Within ML-r²SCAN+rVV10 shifted to the HSE06 gap, Tl6SCl4 [P4/mnc] is found to have an absorption threshold for vertical transitions at α = 10 μm⁻¹ of 3.04 eV.